Surrogate-model predictions for real and hypothetical materials.

## K6GeSbTe7 (001) surface [Pmna, orthorhombic]
ML-r2SCAN+rVV10 results
IP: 3.97 eV

## Hf2ON2 (111) surface [Ibca, orthorhombic]
ML-r2SCAN meta-GGA results
IP: 5.35 eV

## SnMo2O6 (310) surface [Pbcn, orthorhombic]
ML-r2SCAN meta-GGA results
IP: 5.44 eV

## CdSi3Se7 (110) surface [P21/c, monoclinic]
ML-r2SCAN+D4 results
IP: 5.85 eV